Machine-learning estimates, not calculations

Crystal  Method  Work of interfacial separation [J m-2]
RuAl(110)/Nb3Si2(100) junction  surrogate r2SCAN+rVV10  4.18